According to ML-DD-RSH-CAM, a missing Ag atom in AgInSeTe (Cc, #9) (remark: further charges may be stable) has a (0/1-) charge transition level above the VBM of 0.01 eV.
At the ML-r2SCAN with HSE06 band edges level, Al on Sn's site in SrCaSn (Pnma) (remark: further charges may be stable) shows a (0/1-) charge transition level above the VBM of 0.32 eV.
At the ML-HSE06 level, an O-on-As substitution in chalcopyrite MgGeAs2 (remark: further charges may be stable) shows a (0/1-) charge transition level above the VBM of 0.74 eV.
According to ML-DD-RSH-CAM, a F-on-Te substitution in Cu2CdGeTe2S2 (C2, #5) (remark: further charges may be stable) has a (0/1-) charge transition level above the VBM of 1.00 eV.